Surrogate-model predictions

{"compound": "monoclinic HfO2", "system": "nearest-neighbour configuration of B on the Hf sublattice and one Al atom in place of a host Hf atom", "method": "ML-HSE06", "binding energy associated with Al_Hf(0) + B_Hf(0) → Al_Hf–B_Hf(0) [eV]": 1.5}
{"compound": "wurtzite AlN", "space_group": "P63mc", "system": "As_Al-H_i complex", "method": "ML-estimated HSE06", "binding energy (positive if they attract) (As_Al(0) + H_i(+1) → As_Al–H_i(+1)) [eV]": 2.03}
{"compound": "zinc-blende GaAs", "system": "complex of C on the As sublattice and one W atom in place of a host Ga atom at nearest-neighbour separation", "method": "ML-predicted HSE06", "binding energy (attraction positive) for C_As(-1) + W_Ga(0) → C_As–W_Ga(-1) [eV]": 0.12}
{"compound": "C", "space_group": "Fd-3m", "system": "Mg_C-N_i complex", "method": "ML-HSE06", "fixed-charge binding energy (q = +2) [eV]": 3.76}